These notes report only estimates from a machine-learned model of what the named methods would give, not calculations or measurements. Some random noise has been added.

In the ML-predicted r2SCAN description of the EuSi2 (ThSi2 type)/Si(110) interface with the Bi_Si substitutional defect (remark: an idealized interface), the minimum segregation energy (interface minus semiconductor interior, at the most favourable site) is -2.1 eV.
Within ML-predicted r2SCAN, the segregation energy (best interface site versus semiconductor bulk, negative values favour pile-up) for the TiCu2Al (relaxed from COD 1541231)/Si(111) interface with the sulfur interstitial (remark: an idealized interface) comes to -2.3 eV.
The ML-predicted r2SCAN number for the segregation energy (minimum dopant energy over interface sites minus its energy within the semiconductor) of an extra zinc atom between lattice sites at the plane of contact between CaSi and Ge(110) (remark: an idealized interface) is -0.84 eV.
ML-predicted r2SCAN | an interface between YSe and Si(001) containing a single aluminum interstitial (remark: an idealized interface) | segregation energy (best interface site versus semiconductor bulk, negative values favour pile-up) | -2.28 eV
The ML-predicted r2SCAN prediction for the best-site segregation energy of selenium on a host lattice site at the interface that Ge(110) forms with RhSi (remark: an idealized interface) is -2.1 eV.
As for the Nb4N5/Si(001) interface with one tin atom in place of a host Si atom (remark: an idealized interface), the interface segregation energy (lowest-energy interface site minus semiconductor bulk site) with ML-predicted r2SCAN comes out at -0.21 eV.
ML-predicted r2SCAN puts the bulk-to-interface transfer energy (dopant energy at the best interface site minus that in the semiconductor) for one zirconium atom in an interstitial position at the Si(001) face beneath a layer of Nb (remark: an idealized interface) at -1.4 eV.
We consider bismuth at a site normally held by Si at the interface between HfIr3 and Si(001) (remark: an idealized interface), for which the ML-predicted r2SCAN interface segregation energy (referenced to the dopant inside the semiconductor, negative if the best interface site attracts it) is -1.45 eV.
With the ML-predicted r2SCAN functional, the dopant segregation energy (positive if the dopant prefers the semiconductor interior to every interface site) for one carbon atom in place of a host Si atom where Er3Si5 (AlB2 type with ordered vacancies) meets Si(110) (remark: an idealized interface) works out to about -0.3 eV.
In this work, the interface segregation energy for the RhGe/Si(001) interface with an interstitial vanadium atom (remark: an idealized interface) at the ML-predicted r2SCAN level is about -1.5 eV.
ML-predicted r2SCAN puts the bulk-to-interface segregation energy for an interface between amorphous Al2Hf2O7 and Si(001) containing an interstitial cobalt atom (remark: an idealized interface; a learned potential made the glass) at -0.18 eV.
Our ML-predicted r2SCAN estimate of the dopant segregation energy (positive if the dopant prefers the semiconductor interior to every interface site) for tin occupying one Si site at the interface that SiGe(110) forms with Ir (remark: an idealized interface) is about -0.3 eV.
Property: dopant segregation energy; system: the Mn_i defect at an interface site in the MoSi2/Ge(001) stack (remark: an idealized interface); ML-predicted r2SCAN value: about -4.14 eV.
Next is the phosphorus-on-Si substitution at the plane of contact between TaS2 and Si(001) (remark: an idealized interface), where ML-predicted r2SCAN puts the best-site segregation energy (interface minus semiconductor interior) at -0.50 eV.
For a single vanadium interstitial located at the Ge(001)/amorphous Zr0.8Sc0.2O1.9 boundary (remark: an idealized interface; a learned potential made the glass), ML-predicted r2SCAN gives the segregation energy per dopant atom as -2.6 eV.
